Rough figures, taken from calculations and perturbed at random.

According to approximate HSE, the E_seg (relative to bulk In0.25Ga0.75N) for Zn incorporated on Ga or In sites at the In0.25Ga0.75N/GaN(0001) heterojunction interface (areal density 2.85 × 10¹⁴ cm⁻²) equals about 0.03 eV.
For the electron Schottky barrier shift Δφ_Bn for As substituting for Si in plane 2 (site 3, 4 Si neighbors) at the a-Ni0.50Si0.50/Si interface, sample 4, the approximate r2SCAN (VASP, relaxed) value is -0.6 eV.
System: a complex of Ga-site Al and the Zn vacancy in IGZO (InGaZnO4) (P2/m, No. 10, ordered alloy) (remark: Al_Ga–v_Zn can rearrange into a lower defect); functional: approximate HSE; binding energy for E_F = E_v + E_g/2 (positive means attraction): 0.3 eV.
The approximate r2SCAN (Ansatz, on VASP's structure) value of the electron Schottky barrier shift Δφ_Bn for substitutional Al on Si site 2 (2 Ge and 2 Si neighbors) in layer 2 of the a-Ti0.50(Si,Ge)0.50/Si0.5Ge0.5 interface (sample 3) is about 0.19 eV.
What does approximate r2SCAN+rVV10 with HSE06 band edges give for the conduction-band edge of K3Bi above that of BP of hexagonal K3Bi(0001) grown on cubic BP(111)B? about -1.15 eV.
The approximate HSE06 + spin-orbit coupling number for the electron Schottky barrier shift Δφ_Bn of B substituting for Si in plane 4 (site 3, 4 Si neighbors) at the a-Ti0.50Si0.50/Si interface, sample 6 is about 0.8 eV.
At the approximate HSE06 + spin-orbit coupling level, the valence-band edge of In0.375Al0.625As above that of AlAs0.9375Sb0.0625 for the interface of Al0.625In0.375As with AlSb0.0625As0.9375, pseudomorphic on AlAs0.9375Sb0.0625(001) is about 0.15 eV.
Approximate r2SCAN+rVV10 with HSE06 band edges predicts the conduction-band edge of InNbO4 above that of AlF3 for monoclinic InNbO4(010) grown on rhombohedral AlF3(01-12) to be -3.07 eV.
Checked the approximate HSE06 + spin-orbit coupling valence-band edge of In0.3125Al0.4375Ga0.25As0.8125Sb0.1875 above that of In0.5Ga0.5As for the interface of In0.3125Al0.4375Ga0.25As0.8125Sb0.1875 with Ga0.5In0.5As, pseudomorphic on InP(001) and got about 0.03 eV.
We consider a complex of substitutional S and substitutional S in germanium (Ge), for which the approximate HSE binding energy for neutral defects (positive means attraction) is about 1.6 eV.
For a system consisting of migration of the H interstitial in orthorhombic disilicon dinitride oxide (+1 charge state), the approximate r²SCAN migration barrier E_m in the [0 0 1] direction is 1.84 eV.
Entry for B substituting for Ge or Si at the Si0.75Ge0.25/Si(110) heterointerface (areal density 1.19 × 10¹⁴ cm⁻²) (remark: the alloy is an ordered stand-in): approximate r²SCAN energy of segregation from the silicon interior to the interface = -0.16 eV.
[approximate r²SCAN] The metastable (2+/+) double donor level above the valence band for a complex of Ga-site Si and H in an interstitial position in CuAu-I ordered In0.5Ga0.5As (ordered alloy) (remark: Si_Ga–H_i(+2) can rearrange into a lower defect) is 0.51 eV.
The approximate r2SCAN (VASP, relaxed) functional places the electron Schottky barrier shift Δφ_Bn for the S-on-Ge defect in atomic layer 1 (site 3, next to 1 Ge and 3 Si atoms) of the Si0.5Ge0.5/amorphous Ti0.50(Si,Ge)0.50 junction, sample 15 at about -0.4 eV.
Approximate r2SCAN+rVV10 with HSE06 band edges predicts the conduction-band edge of PbSe above that of ZrO2 for cubic PbSe(110) grown on tetragonal ZrO2(100) to be about -2.09 eV.
The approximate r²SCAN data give the free energy of solute segregation to grain boundaries for Hf solute in Al at 650 K as -0.22 eV.
Note on a complex of Si-site Al and the Si vacancy in 4H-silicon carbide (P63mc, No. 186) (remark: Al_Si–v_Si can rearrange into a lower defect): (2-/3-) triple acceptor level above the valence band with approximate HSE is about 2.32 eV.
The unrelaxed work of adhesion obtained with approximate r²SCAN for Mn3Ir deposited on SiO2 (remark: a learned potential made the glass) is about 1.00 J m⁻².
